Estimated by a model fitted to DFT

Calculations on KTbS$_{2}$(10$\bar{1}$4) grown on Li$_{3}$As(10$\bar{1}$0) with estimated r2SCAN+rVV10 yield an ideal work of separation of 0.59 J m-2.